Rough figures, taken from calculations and perturbed at random

According to approximate HSE06, an extra H atom between lattice sites directly beside the H_i defect in HfZrO4 in Pc (an ordered alloy) has a binding energy (positive if they attract) (between neutral defects) of 2.98 eV.
According to approximate HSE06, one Cl atom in place of a host S atom next to the V_S defect in zinc-blende ZnS in F-43m (remark: the host may rearrange around Cl_S–v_S(-1)) has a stabilization energy of the pair in Cl_S(+1) + v_S(-2) → Cl_S–v_S(-1) of 0.93 eV.
According to approximate HSE06, the F_O-Sc_Zr complex in baddeleyite (ZrO2) has a neutral complex dissociation energy of 5.17 eV.
At the approximate HSE06 level, the B_Si-V_Ge pair in SiGe, ordered as zinc blende (the real alloy is random) (remark: B_Si–v_Ge(-2) can rearrange into a lower defect; B_Si(-1) can rearrange into a lower defect; v_Ge(-1) can rearrange into a lower defect) shows a fixed-charge binding energy for B_Si(-1) + v_Ge(-1) → B_Si–v_Ge(-2) of -0.2 eV.